Predictions of a model fitted to DFT for real and hypothetical materials

[ML-r²SCAN] V3Co [Cmcm]: single-crystal elastic constant C12 = 130 GPa
[ML-r²SCAN+rVV10 shifted to the HSE06 gap] Fr2FeS2 [Ibam]: long-wavelength limit of the optical refractive index n∞ = 2.14
[ML-r²SCAN] Sc6SiAs3S2 [C2/m]: worst-axis resistivity scaling figure of merit ρ0 × λ = 29.0 ×10⁻¹⁶ Ω m²
[ML-r²SCAN+rVV10] amorphous Si52K34B7Na7 oxide (remark: a learned potential made the glass): average cation coordination number = 4.84
[ML-r²SCAN] Nb5Ru6Zn [P1]: fraction of daylight transmitted by a 10-nm-thick film = 11.2 %
[ML-r²SCAN+U] VNi5W2O16 [Pnma]: μ0M = 0.133 T
[ML-r²SCAN+rVV10] K2TeCl4 [P2]: single-crystal elastic constant C13 = 9 GPa
[ML-r²SCAN] Cs3Bi2F9 [P321]: single-crystal elastic constant C13 = 12 GPa